Properties predicted by machine learning for real and hypothetical materials (not first-principles results)

With ML-DFT (r2SCAN), we obtain for orthorhombic CoTe2O5 (Pbcn, orthorhombic) an average lattice thermal conductivity κL at 300 K without isotope scattering (Boltzmann transport equation, r2SCAN) of 2.16 W/mK. With ML-r²SCAN+rVV10, we obtain for a-Sn–P–Al–O (18.7 at.% Sn, 8.8 at.% P, 5.2 at.% Al and 67.3 at.% O) (remark: a learned potential made the glass) a density of 4.88 g/cm³. With ML-r²SCAN+rVV10, we obtain for amorphous Ti60Ca22Pb18 oxide (remark: a learned potential made the glass) an energy of formation of -3.08 eV per atom. Calculations on the neutral point defect V_{O} in cubic Ba2InTiO6 (Fm-3m, cubic) (in the oxygen-rich limit) with ML-DFT (r2SCAN) yield an energy of formation of -0.36 eV. With ML-r²SCAN+U, we obtain for monoclinic La2SrPtO6 (P2_1/c, monoclinic) a conduction-band effective mass of 2.30 m_0. With ML-r²SCAN+U, we obtain for triclinic InW3(PO4)6 (P1, triclinic) a conduction-band effective mass of 7.2 m_0. With ML-DD-RSH-CAM, we obtain for Au vacancy in La3AuGeS7 (P63) (remark: further charges may be stable) a charge-state transition level (+/0) referenced to the VBM of 0.51 eV. With ML-HSE06 + spin-orbit coupling, we obtain for the Zn0.75Mg0.25S0.4375Se0.5625/In0.0625Al0.4375Ga0.5As heterojunction, pseudomorphic on GaAs(001) (remark: this method failed a lab check) a valence band lineup (Zn0.75Mg0.25S0.4375Se0.5625 measured from In0.0625Al0.4375Ga0.5As) of -1.19 eV. With ML-r²SCAN+rVV10, we obtain for the monoclinic CuHgPO4 (100) surface (C2/m, monoclinic) a valence band maximum below the vacuum level of 6.45 eV. Calculations on the monoclinic Cu2Hg2CdBe3Sc2Te10 (111) surface (C2, monoclinic) with ML-r²SCAN+rVV10 yield a surface energy per unit area of 0.48 J/m2. With ML-hybrid DFT (HSE06), we obtain for CdCr2Se4 (C2/m) an estimated band-gap energy of 0.92 eV. Calculations on hexagonal Hf6RhSi2 (P-62m, hexagonal) with ML-DFT (r2SCAN) yield a bulk modulus B0 of 145 GPa. Calculations on a-Te–La–O–N (34.5 at.% Te, 4.7 at.% La, 30.4 at.% O and 30.4 at.% N) with ML-r²SCAN with HSE06's shift (remark: a learned potential made the glass; this method failed a lab check) yield an estimated Tauc bandgap Eg of 2.56 eV. Calculations on tetragonal BaCo2Nb2O8 (I4_1/acd, tetragonal) with ML-hybrid DFT (HSE06) yield an estimated band-gap energy of 4.16 eV. Calculations on GaAs(110) with a VGe2 overlayer with ML-DFT (r2SCAN) yield an interfacial energy σ of 1.09 J/m2. Calculations on the orthorhombic Ta2Mo3B6 (130) surface (Cmmm, orthorhombic) with ML-DFT (r2SCAN) yield a surface energy per unit area of 2.52 J/m2.